Machine-learning estimates, not calculations

Within ML-predicted r2SCAN+rVV10, a film of hexagonal PdTe(10$\bar{1}$0) on C15 NdMg$_{2}$(100) is found to have a work of separation of 2.33 J/m².
Within ML-predicted r2SCAN+rVV10, a film of cubic LaPt$_{2}$(100) on hexagonal Pt$_{2}$Si$_{3}$(10$\bar{1}$0) is found to have a work of separation of 2.73 J/m².
Within ML-predicted r2SCAN+rVV10, a film of δ-Ni$_{2}$Si(100) on tetragonal Nb$_{5}$Si$_{3}$(100) is found to have a work of separation of 4.32 J/m².
Pm-3m VTc(110) on Pnnm Ti2Se(010) was studied in ML-predicted r2SCAN+rVV10, where its work of separation equals 3.77 J/m².
Within ML-predicted r2SCAN+rVV10, a film of hexagonal C(0001) on cubic TaC(100) is found to have a work of separation of 0.61 J/m².
a film of cubic ZrRh$_{3}$(100) on tetragonal TiAl(001) was studied in ML-predicted r2SCAN+rVV10, where its work of separation equals 6.76 J/m².
a film of trigonal SnS$_{2}$(0001) on cubic GaP(110) was studied in ML-predicted r2SCAN+rVV10, where its work of separation equals 0.21 J/m².
Within ML-predicted r2SCAN+rVV10, Cmcm CrB(010) on I-42d AgInSe2(110) (remark: this method failed a lab check: work of separation) is found to have a work of separation of 2.22 J/m².
a film of rhombohedral Bi(0001) on rhombohedral Al$_{2}$O$_{3}$(01$\bar{1}$2) was studied in ML-predicted r2SCAN+rVV10 (remark: this method failed a lab check: work of separation), where its work of separation equals 0.39 J/m².
Within ML-predicted r2SCAN+rVV10, a film of CsCl-type TmTl(111) on NaTl-type LiGa(111) is found to have a work of separation of 1.55 J/m².
Within ML-predicted r2SCAN+rVV10, a film of B2 TiTc(100) on tetragonal CuGaSe$_{2}$(110) (remark: this method failed a lab check: work of separation) is found to have a work of separation of 2.82 J/m².
Within ML-predicted r2SCAN+rVV10, Cmcm YGe3(010) on Pnma LaLuO3(100) (remark: this method failed a lab check: work of separation) is found to have a work of separation of 1.56 J/m².
a film of hexagonal Hf$_{5}$Ge$_{3}$(10$\bar{1}$0) on Th3P4-type Th$_{3}$Sb$_{4}$(110) was studied in ML-predicted r2SCAN+rVV10 (remark: this method failed a lab check: work of separation), where its work of separation equals 2.44 J/m².
Within ML-predicted r2SCAN+rVV10, Cmcm TiSi2(010) on P-43m Cu3NbS4(100) (remark: this method failed a lab check: work of separation) is found to have a work of separation of 1.54 J/m².
a film of monoclinic TaAs$_{2}$(20$\bar{1}$) on hexagonal Zr$_{5}$Al$_{3}$C(10$\bar{1}$0) was studied in ML-predicted r2SCAN+rVV10, where its work of separation equals 2.94 J/m².
Within ML-predicted r2SCAN+rVV10, a film of rhombohedral RbLaO$_{2}$(0001) on cubic SnTe(100) is found to have a work of separation of 0.24 J/m².
Within ML-predicted r2SCAN+rVV10, a film of orthorhombic Nb$_{3}$B$_{4}$(001) on tetragonal MoSi$_{2}$(001) is found to have a work of separation of 4.81 J/m².
Within ML-predicted r2SCAN+rVV10, a film of fcc Rh(111) on cubic BaMoO$_{3}$(100) is found to have a work of separation of 2.56 J/m².
Within ML-predicted r2SCAN+rVV10, a film of tetragonal PtS(100) on rhombohedral RbLuS$_{2}$(0001) is found to have a work of separation of 0.67 J/m².
Within ML-predicted r2SCAN+rVV10, a film of NiAs-type RhTe(10$\bar{1}$0) on cubic ZrIr$_{3}$(100) is found to have a work of separation of 3.13 J/m².
Within ML-predicted r2SCAN+rVV10, Pmmn Cu3Al(100) on C2/c ZnSiO3(110) (remark: this method failed a lab check: work of separation) is found to have a work of separation of 1.32 J/m².
a film of cubic GeTe(100) on rhombohedral Ca$_{2}$AsI(10$\bar{1}$4) was studied in ML-predicted r2SCAN+rVV10, where its work of separation equals 0.56 J/m².
Within ML-predicted r2SCAN+rVV10, a film of hexagonal Ti$_{2}$AlC(0001) on cubic CuI(111)A (remark: this method failed a lab check: work of separation) is found to have a work of separation of 1.43 J/m².
the Si-ended 312 MAX-type Ti$_{3}$SiC$_{2}$(0001)–Ce(001) interface was studied in ML-predicted r2SCAN+rVV10 (remark: this method has passed no lab check, and failed one on pairs that react), where its work of separation equals 3.42 J/m².